Learned estimates of DFT results for possibly hypothetical materials.

We ran ML-r2SCAN+rVV10 shifted to the HSE06 gap on K2LaScSe4 (P2/m) and found that its threshold energy for direct absorption of 10 per micrometer is 3.23 eV.